Values estimated by a neural network for real and hypothetical materials.

[ML-HSE06+SOC] GaAs/GaP interface (substrate: GaAs(110)) (remark: this method failed a lab check): E_v(GaAs) - E_v(GaP) = 0.33 eV